Rough figures, taken from calculations and perturbed at random.

Method: approximate hybrid DFT (HSE06); property: impurity energy at the interface relative to the Si interior; structure: F_i at the Si0.75Ge0.25/Si(001) heterointerface (1.69·10¹⁴ at./cm²) (remark: the alloy is an ordered stand-in); value: -0.04 eV.
The table lists the approximate DFT (r2SCAN) impurity energy at the interface relative to the Si interior for Cl as an interstitial at the interface of Si0.5Ge0.5 on Si(001) (1.69×10¹⁴ per cm²) (remark: the alloy is an ordered stand-in) as about -0.05 eV.
The approximate DFT (r2SCAN) data give the impurity energy at the interface relative to the Si interior for interstitial Na at the Si/Si0.75Ge0.25(001) interface (1.66·10¹⁴ at./cm²) (remark: the alloy is an ordered stand-in) as about -0.2 eV.
The approximate DFT (r2SCAN) number for the impurity energy at the interface relative to the Si interior of interstitial Na at the Ge/Si(001) interface (1.69·10¹⁴ at./cm²) is about -0.2 eV.
What does approximate hybrid DFT (HSE06) give for the impurity energy at the interface relative to the Ge interior of C substituting for Ge or Si at the Ge/Si(110) heterointerface (1.59·10¹⁴ at./cm²)? -0.25 eV.
